BaRa2Sr5Ga2F22 in I4/mmm, S_F center, defect formation energy minimized over growth conditions by ML-r2SCAN with HSE06 band edges (remark: further charges may be stable) => formation energy with Fermi level in mid gap 2.5 eV
Ti3Pt5/silicon (110) by ML-r2SCAN with HSE06 band edges (remark: this method failed a lab check) => electron barrier 0.6 eV
Mo2Te3Se in P3m1, (11-20) surface by ML-r2SCAN+rVV10 => surface energy 1.2 J/m2
BiAgBaBr4 in R-3c by ML-r2SCAN+rVV10 => hole mass 1.6 m_e
GaIn3P4 in P-43m, Ga_In center, defect formation energy minimized over growth conditions by ML-r2SCAN with HSE06 band edges (remark: further charges may be stable) => formation energy with Fermi level in mid gap 0.0 eV
amorphous P48Se37S15 by ML-r2SCAN+rVV10 (remark: a learned potential made the glass) => formation energy 0.0 eV/atom
Cl dissolved in Ag at 450 K by ML-r2SCAN => free energy of segregation to grain boundaries -0.5 eV
Ru3Ga in Pmma, (101) surface by ML-r2SCAN => surface energy 2.2 J/m2
Li6MgCu2O6 in I4mm by ML-HSE06 => predicted band gap 2.9 eV
Sc5Sn3/germanium (001) by ML-r2SCAN with HSE06 band edges (remark: this method failed a lab check) => electron barrier 0.3 eV
Sc10B3C3N2 in Cmcm by ML-PBEsol => formation energy -0.8 eV/atom
amorphous P13Sb5Te69Se13 by ML-r2SCAN+rVV10 (remark: a learned potential made the glass) => formation energy 0.1 eV/atom
NaMgSb in P3m1, temperature: 300 by ML-r2SCAN => mean lattice thermal conductivity with one isotope of each element at 300 K by the Boltzmann equation in r2SCAN 2.1 W/(m K)
Rb2Be3PCl5 in P4122 by ML-r2SCAN => formation energy -1.6 eV/atom
Pna21 MgSiN2(010) on Fdd2 Au2O3(110) by ML-r2SCAN+rVV10 with HSE06 band edges => valence offset (film less substrate) 0.0 eV
a-SiO2–SrO–Lu2O3 (72.5 mol% SiO2, 23.8 mol% SrO, 3.6 mol% Lu2O3) by ML-r2SCAN with HSE06's shift (remark: a learned potential made the glass; this method failed a lab check) => predicted Tauc gap 6.4 eV
amorphous Hf51Si36Al9Mo4 oxide by ML-r2SCAN+rVV10 (remark: a learned potential made the glass) => density 6.0 g/cm³
DyTiO3F in C2/m by ML-r2SCAN+rVV10 => bulk modulus 144 GPa
Ni3TiGe4 in Im-3m by ML-r2SCAN => bulk modulus 147 GPa
LaVLi11 in Imm2 by ML-r2SCAN => plasma frequency 2.3 eV
LuMg2SbO6 in R3 by ML-r2SCANh => static dielectric constant 11
amorphous Zn53In35Zr12 oxide by ML-r2SCAN+rVV10 (remark: a learned potential made the glass) => Young's modulus 103 GPa
Mg4BeSe5 in R3m by ML-r2SCAN and r2SCAN+rVV10 => static dielectric constant 7
Fe(NiH3)2Ge2O4 in C2/c by ML-r2SCAN+U+rVV10 => bulk modulus 42 GPa
LaScO3/KTa0.75Sb0.25O3 on SrTiO3(001) by an ML model of a dielectric-dependent hybrid with spin–orbit coupling (remark: this method failed a lab check) => electron barrier from the first layer into the second -2.5 eV
BaSr(SeO3)2 (11-20) surface in R-3, from the bulk band edges by ML-r2SCAN => ionization energy 6.2 eV
Al0.9375Ga0.0625As0.8125P0.1875/Ga0.875Al0.125As grown on In0.1875Ga0.8125As(001) by ML-HSE06 with spin–orbit coupling (remark: this method failed a lab check) => electron barrier from the first layer into the second 0.0 eV
Lu5Tl4B8 (01-15) surface in R-3m by ML-r2SCAN => adsorption energy of OH by r2SCAN -2.3 eV
amorphous Ga45Sb20Se35 by ML-r2SCAN (remark: a learned potential made the glass) => static dielectric constant 18
BaMgIn3 in I-4m2 by ML-r2SCAN => shear modulus 27 GPa
α-FeSi2 on GaN(0001) by ML-r2SCAN => interface energy 1.0 J/m²
RbNaPbO3 in P21/m by ML-r2SCAN+rVV10 => predicted band gap 1.6 eV